Output of a DFT surrogate for materials that may not exist.

With ML-DFT-r2SCAN, we obtain for Si₀.₆₄Sr₀.₂₃Ta₀.₁₃Ox glass (remark: a learned potential made the glass) an energy of formation of -3.0 eV per atom.
Calculations on amorphous Si56Sr32Al12 oxynitride with 21% N with ML-DFT-r2SCAN (remark: a learned potential made the glass) yield an energy of formation of -2.7 eV per atom.
Calculations on amorphous As46Ga10Se44 with ML-r2SCAN+D3 (remark: a learned potential made the glass) yield an energy of formation of -0.1 eV per atom.
With ML-r2SCAN+D3, we obtain for gallium-arsenic-tellurium glass (10 at.% Ga, 30 at.% As and 60 at.% Te) (remark: a learned potential made the glass) an energy of formation of 0.0 eV per atom.
With ML-r2SCAN+D3, we obtain for Si–As–Te–S glass (28 at.% Si, 4 at.% As, 47 at.% Te and 21 at.% S) (remark: a learned potential made the glass) an energy of formation of -0.2 eV per atom.
With ML-DFT-r2SCAN, we obtain for Ga-Sc-Al-O-N glass (cation ratio Ga:Sc:Al = 72:21:7, N/(N+O) = 0.26) (remark: a learned potential made the glass) an energy of formation of -2.1 eV per atom.
With ML-r2SCAN+D3, we obtain for amorphous Ge51Te49 (remark: a learned potential made the glass) an energy of formation of 0.0 eV per atom.
With ML-DFT-r2SCAN, we obtain for amorphous Si48Ta34La18 oxide (remark: a learned potential made the glass) an energy of formation of -3.1 eV per atom.
With ML-r2SCAN+D3, we obtain for amorphous Ge14As28Si4Te45S9 (remark: a learned potential made the glass) an energy of formation of 0.0 eV per atom.
With ML-DFT-r2SCAN, we obtain for SiTiOx glass (Si:Ti = 54:46) (remark: a learned potential made the glass) an energy of formation of -2.9 eV per atom.
Calculations on Ga–Si–As–Sb–Se glass (50 at.% Ga, 3 at.% Si, 17 at.% As, 12 at.% Sb and 18 at.% Se) with ML-r2SCAN+D3 (remark: a learned potential made the glass) yield an energy of formation of -0.3 eV per atom.
With ML-DFT-r2SCAN, we obtain for Si-Y-La-O-N glass (cation ratio Si:Y:La = 50:29:21, N/(N+O) = 0.36) (remark: a learned potential made the glass) an energy of formation of -2.7 eV per atom.
With ML-r2SCAN+D3, we obtain for amorphous Ge28Sb6Te66 (remark: a learned potential made the glass) an energy of formation of 0.1 eV per atom.
Calculations on As–Sb–Te–S glass (23 at.% As, 25 at.% Sb, 11 at.% Te and 41 at.% S) with ML-r2SCAN+D3 (remark: a learned potential made the glass) yield an energy of formation of -0.1 eV per atom.
Calculations on amorphous Si66Al34 oxynitride with 23% N with ML-DFT-r2SCAN (remark: a learned potential made the glass) yield an energy of formation of -2.5 eV per atom.
With ML-DFT-r2SCAN, we obtain for amorphous Se59Mg37Ti4 oxynitride with 33% N (remark: a learned potential made the glass) an energy of formation of -1.6 eV per atom.
Calculations on Y₀.₄₆Si₀.₃₁Al₀.₂₃Ox glass with ML-DFT-r2SCAN (remark: a learned potential made the glass) yield an energy of formation of -3.4 eV per atom.
With ML-DFT-r2SCAN, we obtain for Si-La-Sc-O-N glass (cation ratio Si:La:Sc = 67:26:7, N/(N+O) = 0.33) (remark: a learned potential made the glass) an energy of formation of -2.5 eV per atom.
Calculations on amorphous Ge89Ti6Sc5 oxide with ML-DFT-r2SCAN (remark: a learned potential made the glass) yield an energy of formation of -2.2 eV per atom.
With ML-r2SCAN+D3, we obtain for Ga–Ge–Sb–S glass (12 at.% Ga, 13 at.% Ge, 10 at.% Sb and 65 at.% S) (remark: a learned potential made the glass) an energy of formation of -0.4 eV per atom.
With ML-r2SCAN+D3, we obtain for Ga–Si–Se–S glass (8 at.% Ga, 3 at.% Si, 26 at.% Se and 63 at.% S) (remark: a learned potential made the glass) an energy of formation of -0.1 eV per atom.
Calculations on Ge–Sb–Te–Se glass (35 at.% Ge, 7 at.% Sb, 11 at.% Te and 47 at.% Se) with ML-r2SCAN+D3 (remark: a learned potential made the glass) yield an energy of formation of -0.1 eV per atom.
Calculations on Ga–Si–As–Sb–Se glass (19 at.% Ga, 13 at.% Si, 30 at.% As, 3 at.% Sb and 35 at.% Se) with ML-r2SCAN+D3 (remark: a learned potential made the glass) yield an energy of formation of -0.3 eV per atom.
With ML-DFT-r2SCAN, we obtain for Ti₀.₆₉Mg₀.₂₂Si₀.₀₉Ox glass (remark: a learned potential made the glass) an energy of formation of -2.9 eV per atom.
With ML-DFT-r2SCAN, we obtain for Al-Si-O-N glass (cation ratio Al:Si = 54:46, N/(N+O) = 0.17) (remark: a learned potential made the glass) an energy of formation of -2.7 eV per atom.
Calculations on SiYLaOx glass (Si:Y:La = 77:15:8) with ML-DFT-r2SCAN (remark: a learned potential made the glass) yield an energy of formation of -3.1 eV per atom.
Calculations on Si₀.₆₇Y₀.₃₃Ox glass with ML-DFT-r2SCAN (remark: a learned potential made the glass) yield an energy of formation of -3.2 eV per atom.
With ML-r2SCAN+D3, we obtain for Si–As–Sb glass (7 at.% Si, 64 at.% As and 29 at.% Sb) (remark: a learned potential made the glass) an energy of formation of 0.0 eV per atom.
Calculations on amorphous Fe48Si40Mg12 oxide with ML-DFT-r2SCAN (remark: a learned potential made the glass) yield an energy of formation of -2.6 eV per atom.
With ML-DFT-r2SCAN, we obtain for Si₀.₆₉Al₀.₁₇Y₀.₁₄Ox glass (remark: a learned potential made the glass) an energy of formation of -3.1 eV per atom.
Calculations on Ge–Si–S glass (33 at.% Ge, 6 at.% Si and 61 at.% S) with ML-r2SCAN+D3 (remark: a learned potential made the glass) yield an energy of formation of -0.3 eV per atom.
With ML-r2SCAN+D3, we obtain for Si–As–Se glass (8 at.% Si, 52 at.% As and 40 at.% Se) (remark: a learned potential made the glass) an energy of formation of 0.0 eV per atom.